Learned estimates of DFT results for known or invented materials.

* La2GeS (space group C2/c), neutral S vacancy, S-rich: ML-r2SCAN formation energy 5.23 eV
* Ni4K10O9 (space group #1): ML-r2SCAN+U, with HSE06's ε∞ static dielectric constant 8.4
* TiC(100)–monolayer α-In2Se3 (tetrahedral In down) interface: ML-r2SCAN+rVV10 unrelaxed work of separation 0.34 J/m²
* CaSr(CO3)2 (space group R-3), (10-14) surface, from the bulk band edges: ML-r2SCAN ionization potential 6.33 eV
* V18Cl17PO (space group P-1): ML-r2SCAN+rVV10 estimated band gap 0.95 eV
* Pd2ErSi2 (001) (space group #139): ML-r2SCAN surface energy 1.78 J/m²
* Cu4YZn3 (space group #166): ML-r2SCAN, from the Fermi surface mean plasma frequency 6.22 eV
* gamma-nickel, dilute Si dopant: ML-r2SCAN heat of solution from its element -1.53 eV
* Hg2BeMn6Sb6 (space group #35): ML-HSE06 estimated band gap 0.08 eV
* gallium orthovanadate (space group #2): ML-r2SCAN static dielectric constant 10.2
* Cu13MoSi3S16 (space group P-43n): ML-HSE06 estimated band gap 0.00 eV
* Ho3Ni2Ga9 (space group Immm), Ga and Ni on each other's sites, charge: 0: ML-r2SCAN energy to exchange two nearby atoms 0.68 eV